In place of calculations or measurements, all entries below give a machine-learned model's estimate of what the named method would yield. Some random noise has been added.

[estimated HSE06] The binding energy (positive if they attract) (between neutral defects) for P substituting for O paired with Te substituting for O (P_{O}–Te_{O}) in tetragonal strontium titanium trioxide (I4/mcm) is about 1.5 eV.
As for the Al-on-Si substitution located at the Si(111)/HfRh$_3$ boundary (remark: an idealized interface), the segregation energy with estimated r²SCAN comes out at about -1.3 eV.
At the estimated r²SCAN level, the segregation energy for Nb at an interstitial site at the plane of contact between a-Lu$_{0.8}$Ti$_{0.2}$O$_{1.6}$ and Si(001) (remark: an idealized interface; a learned potential made the glass) is 0.43 eV.
Within the estimated HSE06 approximation, the pairing energy (neutral pair from neutral constituents, isolated defects minus complex) for a substitutional indium impurity at the germanium site next to a substitutional nitrogen impurity at the germanium site in zinc-blende SiGe (an ordered alloy) takes the value 1.3 eV.
Density functional theory with estimated r²SCAN puts the separation energy per unit area (after relaxation, impurity kept on the side that minimizes the energy) for the Ga(010)/Y$_2$O$_3$(110) (bixbyite structure) interface with S at a coverage of 1/2 ML (remark: not checked against measurements) at 1.4 J m-2.
Entry for Mo$_2$C(111) (ζ-Fe2N structure) coated with Ag(001), with S at an areal density of 8.2 nm^-2 at the boundary (remark: not checked against measurements): estimated r²SCAN relaxed work of separation (impurity left on the energetically preferred surface) = 0.8 J m-2.
If you need the relaxed work of adhesion for Au(111) on OsO$_2$(110) (rutile structure) with 2.1 atoms of H per square nanometre trapped beneath the film (remark: not checked against measurements), estimated r²SCAN gives 0.7 J m-2.
[estimated r²SCAN] The best-site segregation energy for a single O interstitial in the interfacial region of Au/Si(111) (remark: an idealized interface) is about -0.5 eV.
As for HfMo$_2$ (relaxed from COD 1522747) on Si(110) with a substitutional Se atom at the interface (remark: an idealized interface), the energy of segregation (dopant at the optimal interface site minus dopant in the semiconductor) with estimated r²SCAN comes out at about -2.59 eV.
For the vacancy–sulfur complex (v_Si–S_Ge) in zinc blende SiGe (compositionally ordered alloy), we find the estimated HSE06 binding energy (positive if they attract) (between neutral defects) to be 2.5 eV.
Estimated HSE06 binding energy (positive if they attract) (between neutral defects) for a S interstitial paired with a substitutional Sb impurity at the Si site in zinc blende SiGe (F-43m, modeled as an ordered alloy): 0.93 eV.
Applied to a Ta interstitial complexed with a Mg substitutional on Ge in zincblende Si0.5Ge0.5 (chemically ordered alloy), estimated HSE06 gives the binding energy (positive if they attract) (between neutral defects) as about 1.86 eV.
